Estimates for ideal, clean interfaces

crystal, functional, remark, separation work [J/m²]
GdSb(100) [Fm-3m] with a TiSi2(111) [Fddd] overlayer, ML-estimated r2SCAN+rVV10, -, 1.48
I4/mcm Zr2Ni(101) on Fm-3m La(100), ML-estimated r2SCAN+rVV10, -, 2.36
Co2FeAl(100) [Fm-3m] with a Sr2Ru3O10(10-1) [C2/m] overlayer, ML-estimated r2SCAN+rVV10, -, 4
LuTaO4(010) [P2/c] with a GeO2(100) [P42/mnm] overlayer, ML-estimated r2SCAN+rVV10, -, 0.32
Pm-3m NdZn(110) on Pm-3m HoTl(100), ML-estimated r2SCAN+rVV10, -, 2.34
Nb3Si2(111) [P4/mbm] with a CaAg(010) [Cmcm] overlayer, ML-estimated r2SCAN+rVV10, -, 2
Xe(111) [Fm-3m] with a ScRh3(100) [Pm-3m] overlayer, ML-estimated r2SCAN+rVV10, this method failed a lab check: work of separation, 0.32
TiIr3(100) [Pm-3m] with a Sc3InN(100) [Pm-3m] overlayer, ML-estimated r2SCAN+rVV10, -, 4.68